Machine-learning estimates for materials that may not exist.

Pt2GaSb (Pmmn) by ML-r2SCAN meta-GGA -> ρλ along the most favorable axis 10.0 ×10⁻¹⁶ Ω m²